# Learned estimates of DFT results for known or invented materials (not calculations)

Ga6Cd3AlGeSe12 (P1, No. 1), calculated at 300 K by ML-r2SCAN+rVV10 → cutoff frequency for 50% of the phonon heat transport 25.7 cm⁻¹
Ir2Si3Te3 (P4/ncc), at 300 K by ML-r2SCAN+rVV10 → cutoff frequency for 50% of the phonon heat transport 54.2 cm⁻¹
Sr2SnS4 (P1), at 300 K by ML-r²SCAN → cutoff frequency for 50% of the phonon heat transport 31.0 cm⁻¹
Rb2Pr2Be2SiTe6Se (Cmcm), at 300 K by ML-r2SCAN+rVV10 → cutoff frequency for 50% of the phonon heat transport 32.9 cm⁻¹
US2O7 (P2_1/c, No. 14), calculated at 300 K by ML-r²SCAN → cutoff frequency for 50% of the phonon heat transport 34.3 cm⁻¹
lanthanum yttrium oxide (LaYO3) (R3c, No. 161), calculated at 300 K by ML-r²SCAN → cutoff frequency for 50% of the phonon heat transport 49.9 cm⁻¹
LaBi2O4I (Pca21), at 300 K by ML-r²SCAN → cutoff frequency for 50% of the phonon heat transport 52.5 cm⁻¹
BiCu3O8S2I (Pmmn, No. 59), calculated at 300 K by ML-r2SCAN+rVV10 → cutoff frequency for 50% of the phonon heat transport 43.3 cm⁻¹
KVO6HP (Pbca, No. 61), calculated at 300 K by ML-r²SCAN → cutoff frequency for 50% of the phonon heat transport 56.5 cm⁻¹
Mg6Sn3Te6P22 (Pbam), at 300 K by ML-r2SCAN+rVV10 → cutoff frequency for 50% of the phonon heat transport 36.9 cm⁻¹
Ca3C2SnN6 (C2/m), at 300 K by ML-r²SCAN → cutoff frequency for 50% of the phonon heat transport 78.2 cm⁻¹
ZrCrAgO6 (P4_2nm, No. 102), calculated at 300 K by ML-r2SCAN+U → cutoff frequency for 50% of the phonon heat transport 65.2 cm⁻¹
NaNi2F6 (P-1, No. 2), calculated at 300 K by ML-r²SCAN → cutoff frequency for 50% of the phonon heat transport 65.9 cm⁻¹
K2ZnSeO3 (P1, No. 1), calculated at 300 K by ML-r²SCAN → cutoff frequency for 50% of the phonon heat transport 36.9 cm⁻¹
Al2MgSiP4 (Pmn2_1, No. 31), calculated at 300 K by ML-r2SCAN+rVV10 → cutoff frequency for 50% of the phonon heat transport 72.0 cm⁻¹
SnSb2Te4 (C2), at 300 K by ML-r2SCAN+rVV10 → cutoff frequency for 50% of the phonon heat transport 28.3 cm⁻¹
ScPmSiSe3S2 (P-31m, No. 162), calculated at 300 K by ML-r2SCAN+rVV10 → cutoff frequency for 50% of the phonon heat transport 37.7 cm⁻¹
TaGdLiRbTe5 (P4/nmm, No. 129), calculated at 300 K by ML-r²SCAN → cutoff frequency for 50% of the phonon heat transport 27.0 cm⁻¹
Y3Er2ScO9 (Cm), at 300 K by ML-r²SCAN → cutoff frequency for 50% of the phonon heat transport 54.2 cm⁻¹
palladium(II) chloride (PdCl2) (P4_2/mnm, No. 136), calculated at 300 K by ML-r²SCAN → cutoff frequency for 50% of the phonon heat transport 59.9 cm⁻¹
Co2Cs3Br9 (P6_3/mmc, No. 194), calculated at 300 K by ML-r2SCAN+U+rVV10 → cutoff frequency for 50% of the phonon heat transport 22.6 cm⁻¹
Pd2LiSbS4 (P222, No. 16), calculated at 300 K by ML-r²SCAN → cutoff frequency for 50% of the phonon heat transport 37.8 cm⁻¹
RbAg2FeP2O8 (P-3), at 300 K by ML-r2SCAN+U → cutoff frequency for 50% of the phonon heat transport 48.3 cm⁻¹
RhFe5B2O12 (P2_1/m, No. 11), calculated at 300 K by ML-r2SCAN+U → cutoff frequency for 50% of the phonon heat transport 75.0 cm⁻¹